Calculated results with some random noise added

β-Ga2O3, O_i-O_i complex | approximate HSE06 | charge-neutral pair binding energy 0.1 eV
4H-SiC, B on C's site next to interstitial F | approximate HSE06 (remark: B_C–F_i(+4) may not be converged) | complex binding energy with E_F at the valence band's top 2.66 eV